Surrogate-model predictions

estimated HSE06 hybrid DFT gives W on Zr's site next to Y on Zr's site in monoclinic ZrO2 (space group P21/c) (remark: shallow levels aren't counted) a (−/0) charge transition level above the VBM of 3.74 eV.

ML-estimated HSE06 hybrid DFT predicts that F_N-Mo_B in c-boron nitride (remark: shallow levels aren't counted) has a (3−/2−) charge transition level above the VBM of 5.59 eV.

ML-predicted HSE06 hybrid DFT predicts that Re_Al-Y_Al in alpha-alumina (space group R3̄c, No. 167) (remark: shallow levels aren't counted) has a (0/+) charge transition level above the VBM of 4.61 eV.

estimated HSE06 hybrid DFT predicts that Sn_Ga-Nᵢ in monoclinic gallium oxide (remark: shallow levels aren't counted) has a (0/+) charge transition level above the VBM of 2.21 eV.

ML-predicted HSE06 hybrid DFT gives Ag_Ti-B_Ti in rutile titanium dioxide (space group P4₂/mnm, No. 136) (remark: shallow levels aren't counted) a (2−/−) charge transition level above the VBM of 0.77 eV.

estimated HSE06 hybrid DFT predicts that Mg_Sn-Nᵢ in rutile tin dioxide (space group P4₂/mnm, No. 136) (remark: shallow levels aren't counted) has a (+/2+) charge transition level above the VBM of 0.17 eV.

ML-estimated HSE06 hybrid DFT predicts that F_O-Cᵢ in zinc oxide (ZnO) (remark: shallow levels aren't counted) has a (2+/3+) charge transition level above the VBM of 0.48 eV.

surrogate HSE06 hybrid DFT gives As_Ge-Mnᵢ in germanium (Ge) (remark: shallow levels aren't counted) a (0/+) charge transition level above the VBM of 0.59 eV.